Neural-network predictions for real and hypothetical materials

orthorhombic La3AlS6 (space group Cmc21); ML-hybrid DFT (HSE06); estimated band gap E_g 3.26 eV
monoclinic Ba2TiO4(001)/orthorhombic LaScO3(001), lattice match 2; ML-r2SCAN+rVV10 (remark: this method failed a lab check); work of separation 1.09 J m⁻²
VPd3 on CdZnTe2(001); ML-r2SCAN with HSE06 band edges (remark: this method failed a lab check); Φ_Bn 0.80 eV
tetragonal Ga14AlSn (space group P4/mmm); ML-DFT (r2SCAN); Drude plasma frequency 9.69 eV
In2GeTe4 (space group P-3), temperature: 300; ML-r2SCAN+rVV10; isotropic average of the lattice thermal conductivity tensor at room temperature without isotopic disorder (phonon Boltzmann equation, r2SCAN meta-GGA) 0.86 W/m-K
monoclinic Na2PbUSe4 (space group P2/m); ML-r2SCAN+rVV10; m_e* 6.2 m0
Mg4YSbO8 (space group Cmmm); ML-r2SCAN+U; valence-band hole effective mass 2.64 m0
tetragonal BaPrAg2O4(116) surface (space group P4/mmm); ML-DFT (r2SCAN); vacuum work function 3.68 eV